Neural-network predictions for known or invented materials

Cu, dilute-limit Ga incorporation / ML-r2SCAN meta-GGA / solution energy relative to the elemental solute -0.45 eV
C8H12O4S in P21, no. 4, vacancy-mediated O self-diffusion, ion charge: -2, path: the easiest / ML-r2SCAN on a learned potential's paths / barrier height for migration 0.99 eV
Ag2KI3 in Pnma, no. 62 / ML-r2SCAN+rVV10 / predicted E_gap 2.63 eV
YFCl2 in C2/m, no. 12 / ML-r2SCAN+rVV10 / average electron effective mass 1.32 mₑ
SiO2(100) [P41212] grown on α-CdP2(100) / ML-r2SCAN+rVV10 with HSE06 band edges / valence-band edge of SiO2 above that of CdP2 -3.23 eV
ScAgSrSe3 in Pnma, no. 62 / ML-r2SCAN meta-GGA / effective mass of a hole (m*h) 0.69 mₑ
OsB2 on Si(001), with segregated N / ML-r2SCAN with HSE06 band edges (remark: this method failed a lab check) / electron Schottky barrier 0.58 eV
(10-11) KGe3Te7As3 surface in R-3, no. 148 / ML-r2SCAN meta-GGA / E_surf 0.20 J m-2
Zr(10-10)/1L WS2 junction / ML-r2SCAN+rVV10 with HSE06 band edges (remark: this method failed a lab check) / electron Schottky barrier 0.75 eV
B7AlP8 in F-43m, Al and B on each other's sites, charge: 0 / ML-r2SCAN+rVV10 / energy required to interchange two atoms on nearby lattice sites 1.88 eV
Y2CuFeO5 in P31m, Fe on Cu's site / ML-HSE06 hybrid DFT (remark: further charges may be stable) / (0/+1) CTL above the VBM 1.72 eV
amorphous Ga64Ti24Mg12 oxynitride with 15% N / ML-r2SCAN meta-GGA (remark: a learned potential made the glass) / energy of formation (E_form) -2.26 eV per atom
CoCa2SrS4O12 in P-4m2, no. 115 / ML-r2SCAN+U and HSE06 / high-frequency dielectric constant ε∞ 2.80
Sn4Ti3O12 in R3m, no. 160 / ML-r2SCAN meta-GGA / predicted E_gap 1.82 eV
WSn3O6 in C2/c, no. 15, Br_i defect / an ML model of the study of a defect (r2SCAN+rVV10, against HSE06's band edges) (remark: further charges may be stable) / ΔEf of the defect at midgap under optimal growth conditions for its formation 1.94 eV
Nb2CaK2O7 in I4/mmm, no. 139 / ML-HSE06 hybrid DFT / predicted E_gap 2.91 eV
Ag3TlS2 in P-3m1, no. 164, N_S defect, in the growth that favours it most / ML-r2SCAN+rVV10 with HSE06 band edges (remark: further charges may be stable) / defect formation energy E^f for a mid-gap Fermi level 3.72 eV
Au solute in Ti at 600 K / ML-r2SCAN meta-GGA / free energy of solute segregation to grain boundaries -0.34 eV
(10-12) KAlS2O8 surface in P-3m1, no. 164, from the bulk band edges / ML-r2SCAN meta-GGA / E_vac − E_VBM 8.25 eV
non-crystalline Si0.89N0.11 (ρ = 2.543 g/cm³) / ML-r2SCAN+rVV10 (remark: a learned potential made the glass) / formation energy relative to the pure elements 0.07 eV per atom
Y4MgZn6Ga2Au2 in P3m1 / ML-r2SCAN meta-GGA / ħω_p 3.14 eV
GdSmSiN2O2 in Cm, no. 8, at 300 K / ML-r2SCAN meta-GGA / κ_lat without phonon-isotope scattering 4.8 W/mK
W2Zr3Si3 in P63/mcm, no. 193 / ML-r2SCAN meta-GGA / predicted E_gap 0.00 eV
amorphous Al54As26Sc20 oxide / ML-r2SCAN meta-GGA (remark: a learned potential made the glass) / energy of formation (E_form) -2.92 eV per atom
(100) Ga4BaSe7 surface in Pmn21, no. 31 / ML-r2SCAN meta-GGA / E_vac − E_VBM 5.02 eV
a-Mg0.7La0.3O1.15/3C-SiC interface / ML-r2SCAN with hybrid band edges (remark: a learned potential made the glass; this method failed a lab check) / CBO (Mg0.7La0.3O1.15 relative to 3C-SiC) 2.82 eV
RbLuZnTe3 in Cmcm / ML-r2SCAN+rVV10 / predicted E_gap 1.73 eV
Cd7Pd3 in C2/m, no. 12 / ML-r2SCAN meta-GGA / ħω_p 6.86 eV
bilayer GeH / ML-r2SCAN+rVV10 (remark: this method failed a lab check) / W_sep 0.219 J m-2
amorphous As16Se33Te29S22 / ML-r2SCAN with HSE06's shift (remark: a learned potential made the glass; this method failed a lab check) / predicted optical band gap Eg from the Tauc plot 0.99 eV
CdO in P63mc, interstitial In, in the growth that favours it most / ML-r2SCAN with HSE06 band edges (remark: further charges may be stable) / defect formation energy E^f for a mid-gap Fermi level -0.79 eV
Zn3Np6Si2GeS12 in P-1, no. 2, V_Np defect / ML-HSE06 hybrid DFT (remark: further charges may be stable) / (−1/0) CTL above the VBM 0.48 eV